Within ML-r²SCAN+U, F$_{4}$FeMnO$_{7}$V$_{3}$ (space group I$\bar{4}$) (at 300 K) is found to have a median MFP of heat-carrying phonons of 12.6 nm.